PtGa5 (space group P21/m); ML-r²SCAN; plasma frequency: 5.12 eV
Cu3 Mg1 Pd17 Zr3 (space group Immm); ML-r²SCAN; plasma frequency: 3.48 eV
Al1 Sn8 Sr4 (space group Pmm2); ML-r²SCAN; plasma frequency: 3.85 eV
Br6 Li1 Mn1 Na2 (space group R-3m); ML-r2SCAN+U+rVV10; plasma frequency: 0.94 eV
Al10 Cr1 Fe3 Ga1 Zn6 (space group P4/mmm); ML-r²SCAN; plasma frequency: 3.45 eV
La6Co2Au (space group Immm); ML-r2SCAN, from the Fermi surface; directionally averaged Drude plasma energy: 1.90 eV
CsTa6Te5 (space group P42/mnm); ML-r2SCAN+rVV10; plasma frequency: 1.91 eV
Ho12 S3 Sb2 Se1 (space group I4mm); ML-r2SCAN+rVV10; plasma frequency: 2.29 eV